Estimates, from a fitted model

ML-estimated refractive index:
Cs2Mg2(SO4)3, 1.55
Cs3NaFeF6, 1.49
NdAl3H6N2O14, 1.64
RbMnFeF6, 1.49
K1.2Ag0.8LiH6N3, 1.68
AgIr(SeO4)2, 1.94
O7Ru2Dy2, 2.79
Na2NiCr2O12Li8, 1.91